{"compound": "Pnma CoB(210) on P-1 HfZrO4(001) [baddeleyite (001)]", "method": "ML-r2SCAN+rVV10", "remark": "this method failed a lab check", "work of separation [J/m²]": 1.63}
{"compound": "L-Mg2NF(001) on top of tetragonal barium titanate (100)", "method": "ML-r2SCAN+rVV10", "remark": "this method failed a lab check", "work of separation [J/m²]": 2.49}
{"compound": "C2/c Bi2Ti4O11(100) on R3m GeTe(11-20)", "method": "ML-r2SCAN+rVV10", "remark": "this method failed a lab check", "work of separation [J/m²]": 0.36}
{"compound": "rhombohedral RbLuO2(0001) on top of hafnium oxide (011) [Pbca]", "method": "ML-r2SCAN+rVV10", "remark": "this method failed a lab check", "work of separation [J/m²]": 0.32}
{"compound": "cubic iridium(100) on top of orthorhombic Cu2SnTe3(101)", "method": "ML-r2SCAN+rVV10", "remark": "this method failed a lab check", "work of separation [J/m²]": 2.92}
{"compound": "monoclinic tantalum diarsenide (20-1) on top of tetragonal PZT 50/50 (110) [perovskite (100)]", "method": "ML-r2SCAN+rVV10", "remark": "this method failed a lab check", "work of separation [J/m²]": 0.88}
{"compound": "perovskite praseodymium scandate (100) on top of monoclinic alumina(100)", "method": "ML-r2SCAN+rVV10", "remark": "this method failed a lab check", "work of separation [J/m²]": 1.21}
{"compound": "cubic germanium(110) on top of orthorhombic yttrium orthoaluminate (100)", "method": "ML-r2SCAN+rVV10", "remark": "this method failed a lab check", "work of separation [J/m²]": 1.19}
{"compound": "trigonal MgBe2N2(10-11) on top of hexagonal cadmium sulfide (10-10)", "method": "ML-r2SCAN+rVV10", "remark": "this method failed a lab check", "work of separation [J/m²]": 0.49}
{"compound": "Pnma YScO3(100) on F-43m ScPdSb(110)", "method": "ML-r2SCAN+rVV10", "remark": "this method failed a lab check", "work of separation [J/m²]": 1.62}
{"compound": "tetragonal hafnium dihydride (101) on top of rhombohedral antimony telluride (0001)", "method": "ML-r2SCAN+rVV10", "remark": "this method failed a lab check", "work of separation [J/m²]": 0.85}
{"compound": "cubic LaCd(110) on top of cubic indium phosphide (100)", "method": "ML-r2SCAN+rVV10", "remark": "this method failed a lab check", "work of separation [J/m²]": 2.16}
{"compound": "Pm-3m RuAl(110) on Cmcm SrSn(001), fit 3", "method": "ML-r2SCAN+rVV10", "remark": "this method failed a lab check", "work of separation [J/m²]": 2.14}
{"compound": "F-43m CdS(110) on F-43m CdSe(110)", "method": "ML-r2SCAN+rVV10", "remark": "this method failed a lab check", "work of separation [J/m²]": 1.01}
{"compound": "Pm-3m HfIr3(100) on P63/mmc CuAlO2(10-10)", "method": "ML-r2SCAN+rVV10", "remark": "this method failed a lab check", "work of separation [J/m²]": 1.90}
{"compound": "tetragonal zinc fluoride (101) on top of tetragonal barium titanate (210)", "method": "ML-r2SCAN+rVV10", "remark": "this method failed a lab check", "work of separation [J/m²]": 1.52}
{"compound": "orthorhombic Ti6Ge5(010) on top of cubic zinc selenide (110)", "method": "ML-r2SCAN+rVV10", "remark": "this method failed a lab check", "work of separation [J/m²]": 1.42}
{"compound": "P-1 In4Sn3O12(01-1) on P4/nmm LaSF(001), fit 2", "method": "ML-r2SCAN+rVV10", "remark": "this method failed a lab check", "work of separation [J/m²]": 1.22}
{"compound": "trigonal lanthanum oxide (0001) on top of tetragonal calcium molybdate (001)", "method": "ML-r2SCAN+rVV10", "remark": "this method failed a lab check", "work of separation [J/m²]": 1.12}
{"compound": "tetragonal Ba2ZrO4(001) on top of cubic germanium(110)", "method": "ML-r2SCAN+rVV10", "remark": "this method failed a lab check", "work of separation [J/m²]": 0.70}
{"compound": "monoclinic CuAl(11-2) on top of trigonal strontium metaantimonate (11-20), lattice match 2", "method": "ML-r2SCAN+rVV10", "remark": "this method failed a lab check", "work of separation [J/m²]": 2.67}
{"compound": "hexagonal tantalum diboride (10-11) on top of orthorhombic InGaN2(010) [wurtzite (10-10)]", "method": "ML-r2SCAN+rVV10", "remark": "this method failed a lab check", "work of separation [J/m²]": 2.24}
{"compound": "cubic carbon(110) on top of hexagonal indium nitride (0001)A", "method": "ML-r2SCAN+rVV10", "remark": "this method failed a lab check", "work of separation [J/m²]": 2.77}
{"compound": "tetragonal zirconia(100) on top of antifluorite sodium telluride (111)", "method": "ML-r2SCAN+rVV10", "remark": "this method failed a lab check", "work of separation [J/m²]": 0.75}